{"compound": "Li2Cd3Cl8", "space_group": "C2/m", "method": "ML-r²SCAN + SOC", "valence-band spin-splitting strength αv [eV Å]": 0.0000}
{"compound": "BiCl", "space_group": "C2/m", "method": "ML-r²SCAN + SOC", "valence-band spin-splitting strength αv [eV Å]": 0.0000}
{"compound": "Na4Mo3UO14", "space_group": "P-1", "method": "ML-r²SCAN + SOC", "valence-band spin-splitting strength αv [eV Å]": 0.0000}
{"compound": "Tl2GeO3", "space_group": "P-43m", "method": "ML-r²SCAN + SOC", "valence-band spin-splitting strength αv [eV Å]": 0.0724}